Machine-learning estimates, not calculations

When I41/amd ScPO4(110) on R-3m LiRhO2(10-14) is calculated with surrogate r2SCAN+rVV10, the work of separation (WoS) is 0.98 J m-2. We ran surrogate r2SCAN+rVV10 on a film of Zn(0001) on layered boron nitride-structured BN(0001) (remark: this method failed its lab check) and found that its interfacial cleavage energy is 0.3 J m-2. We ran surrogate r2SCAN+rVV10 on an orthorhombic BaPbO₃(121)/cubic CoCr₂O₄(100) stack and found that its work of separation (WoS) is 2.11 J m-2. When I4/m Zr5Te4(100) on Fm-3m PaN(100) is calculated with surrogate r2SCAN+rVV10, the work of separation (WoS) is 0.91 J m-2.